Q: What does ML-r2SCAN+U and HSE06 give for Cu₂FeGaO₄ in P2₁?
A: The static k value is 10.3.

Task: estimate the ML-DFT-r2SCAN result for LiYSe2 in R-3m.
Answer: static k value 19.1

Q: What does ML-r2SCAN+rVV10 give for Cu₂O₂S₂SiZn in C2?
A: The static k value is 9.2.

Task: estimate the ML-DFT-r2SCAN result for B₁₁Be₃Li₉O₂₄ in R3.
Answer: static k value 5.77

Q: What does ML-DFT-r2SCAN give for GeO₂Si₂ in P1?
A: The static k value is 9.5.

Task: estimate the ML-r2SCAN and r2SCAN+rVV10 result for Br₂ClMg₂S₂ in P1̄.
Answer: static k value 5.82

Q: What does ML-r2SCAN+U and HSE06 give for layered perovskite F₄K₂Mg?
A: The static k value is 6.14.

Task: estimate the ML-HSEsol result for As₄BeHgSi₂ in I4̄.
Answer: static k value 13.0

Q: What does ML-DFT-r2SCAN give for Ca₂N₄TiZr in P3₁?
A: The static k value is 24.2.

Task: estimate the ML-DFT-r2SCAN result for AsKLaNaO₅ in P4/nmm.
Answer: static k value 11.0

Task: estimate the ML-DFT-r2SCAN result for AgAuSc₂Se₄ in P3̄m1.
Answer: static k value 14.2

Task: estimate the ML-DFT-r2SCAN result for Bi3SbO7 in Cmcm.
Answer: static k value 68

Task: estimate the ML-r2SCAN and HSE06 result for SrLa2O4 in Ima2.
Answer: static k value 22.0

Q: What does ML-DFT-r2SCAN give for dizinc titanate in Imma?
A: The static k value is 52.8.

Q: What does ML-r2SCAN and r2SCAN+rVV10 give for P₄Si₃ in P4̄3m?
A: The static k value is 13.2.

Q: What does ML-PBEsol+U give for Gd3ScO6 in Cmc21?
A: The static k value is 17.4.